Estimates for ideal, clean interfaces

P4/mmm NbIr(100)/I-42d ZnGeP2(101) junction by ML-estimated r2SCAN+rVV10 (remark: this method failed a lab check: work of separation) => separation work 3.33 J m-2
Pm-3m FeNi3(110)/Imma Zn2SnO4(010) [spinel (110)] junction by ML-estimated r2SCAN+rVV10 (remark: this method failed a lab check: work of separation) => separation work 2.69 J m-2
I-42m Cu2HgSiTe4(110)/C2/m BaBiO3(111) junction by ML-estimated r2SCAN+rVV10 => separation work 0.71 J m-2
Ce(111) on Sc2O3(110) (bixbyite structure) by ML-estimated r2SCAN+rVV10 (remark: this method failed a lab check: a work of adhesion's change between two substrates) => ideal work of separation (W_sep) 1.58 J m-2